formula; symmetry; functional; splitting between the lowest and second-lowest conduction bands [eV]
monoclinic ordered AgGe0.5Si0.5Se2; C2/c; ML-r²SCAN; 0.2
monoclinic NaCuGeO4; Pm; ML-r²SCAN; 0.5
triclinic HgB4PbF16; P-1; ML-r2SCAN+rVV10; 1.3
hexagonal Na2AgP; P63/mmc; ML-r²SCAN; 0.6
monoclinic C13H18FNO; P21; ML-r2SCAN+rVV10; 0.0
monoclinic GaAs3O9; C2/c; ML-r²SCAN; 1.2
KNH2SO3; Pnma; ML-r²SCAN; 1.1
tetragonal K3ZnI5; I4/mcm; ML-r2SCAN+rVV10; 0.4
orthorhombic Cs2CrP2; Cmcm; ML-r2SCAN+rVV10; 0.1
tetragonal ordered Sn0.5Si0.5Sb; I-42d; ML-r²SCAN; 0.1
cubic Rb4CaU3O12; Im-3m; ML-r²SCAN; 0.0
Li2CaPbSe4; I-42m; ML-r²SCAN; 2.3
monoclinic Rb3AgCr4O14; C2/c; ML-r²SCAN; 0.0
monoclinic ZnPF5; Cc; ML-r²SCAN; 0.6
Ga2HfTaN5; Pc; ML-r²SCAN; 0.5
orthorhombic Cs2Cd2Te5F30; Pnma; ML-r2SCAN+rVV10; 0.0
Rb4Cu2GeBr10; Pbam; ML-r2SCAN+rVV10; 0.3
monoclinic Rb2TcI4Br2; C2/m; ML-r2SCAN+rVV10; 0.1
tetragonal ordered Cs0.5Li0.5F; P4/nmm; ML-r2SCAN+rVV10; 0.3
tetragonal Y2In3Ag20F35; P4/ncc; ML-r²SCAN; 1.1
tetragonal Ca4La2Mo6W3S16; P-4; ML-r2SCAN+rVV10; 0.1
trigonal PbScAsO5; P31; ML-r²SCAN; 0.3
hexagonal KZnLaF6; P-6; ML-r²SCAN; 0.2
C13H10ClN3O3; P-1; ML-r²SCAN; 0.0
hexagonal Lu2O2Te; P63/mmc; ML-r²SCAN; 0.6
orthorhombic ordered Mg0.75Zn0.25O; Pmmm; ML-r²SCAN; 3.4
orthorhombic Tb2GeSc2O8; Pbcn; ML-r²SCAN; 0.1
triclinic Ac2Te4WO14; P-1; ML-r²SCAN; 0.1
orthorhombic NaPaOSe2; Cmcm; ML-r²SCAN; 0.0
tetragonal ordered Cs0.5Rb0.5MgAs; P4mm; ML-r2SCAN+rVV10; 0.4
Y2O2Te; P63/mmc; ML-r²SCAN; 0.5
monoclinic La2GeS4; C2/m; ML-r2SCAN+rVV10; 0.6